MgPt₆Sb in P4/mmm / ML-DFT (r2SCAN) / resistivity–mean free path product along the best axis 17 ×10⁻¹⁶ Ω m²
Mn₅P in Cmmm / ML-DFT (r2SCAN) / resistivity–mean free path product along the best axis 12 ×10⁻¹⁶ Ω m²
LaScZn₂Ga₂ in P3̄m1 / ML-DFT (r2SCAN) / resistivity–mean free path product along the best axis 17 ×10⁻¹⁶ Ω m²
GaNbN₂ in Pnma / ML-DFT (r2SCAN) / resistivity–mean free path product along the best axis 38 ×10⁻¹⁶ Ω m²
La₈Al₃TeS₄ in R3̄m / ML-r²SCAN+rVV10 / resistivity–mean free path product along the best axis 32 ×10⁻¹⁶ Ω m²
Ti₂AgAl₃ in Cmmm / ML-DFT (r2SCAN) / resistivity–mean free path product along the best axis 14 ×10⁻¹⁶ Ω m²
Y₇Co₄InGe₁₂ in P4/m / ML-DFT (r2SCAN) / resistivity–mean free path product along the best axis 17 ×10⁻¹⁶ Ω m²
La₄PtSb in C2/c / ML-DFT (r2SCAN) / resistivity–mean free path product along the best axis 29 ×10⁻¹⁶ Ω m²
DyAgGa in P6₃/mmc / ML-DFT (r2SCAN) / resistivity–mean free path product along the best axis 10 ×10⁻¹⁶ Ω m²
Y4Fe3Ge8 in Pmm2 / ML-DFT (r2SCAN) / resistivity–mean free path product along the best axis 17 ×10⁻¹⁶ Ω m²
ScAuSb2 in Cm / ML-DFT (r2SCAN) / resistivity–mean free path product along the best axis 12 ×10⁻¹⁶ Ω m²
La₂Ti₅Ni₉Bi₂ in P1̄ / ML-DFT (r2SCAN) / resistivity–mean free path product along the best axis 19 ×10⁻¹⁶ Ω m²